Estimated by a model fitted to DFT

P-62m Pt2Ge(10-10) on Fd-3m LaRh2(100) was studied in surrogate r2SCAN+rVV10, where its ideal work of separation equals 3.38 J m-2. cubic ThNiSn (110) grown on tetragonal Ca₄P₂O (001) was studied in surrogate r2SCAN+rVV10, where its ideal work of separation equals 1.37 J m-2. Within surrogate r2SCAN+rVV10, cubic CuCl (110) grown on cubic CdS (110) is found to have an ideal work of separation of 0.41 J m-2. Within surrogate r2SCAN+rVV10, cubic TbHg (100) grown on orthorhombic CsO (010) (remark: this method failed a lab check: work of separation) is found to have an ideal work of separation of 2.23 J m-2.